Neural-network predictions.

nickel diphosphide in No. 205, (110) face / ML-DFT-r2SCAN / E$_{surf}$ 1.57 J/m2